Surrogate-model predictions

wurtzite GaN [P63mc], La on Ga's site next to interstitial Be by estimated HSE06 => binding energy (> 0 is attractive) for neutral pair from neutral constituents 0.44 eV
polar orthorhombic HfO2, Ru_i diffusion, q = +2 by surrogate r2SCAN => migration barrier 2.98 eV
c-Si, defect pair of an interstitial chromium atom and a substitutional barium dopant (Cr_i–Ba_Si) by surrogate HSE06 => binding energy (> 0 is attractive) for neutral pair from neutral constituents 1.56 eV
zircon-type HfSiO4, Mo_i diffusion, q = 0 by ML-HSE06 => migration barrier 0.86 eV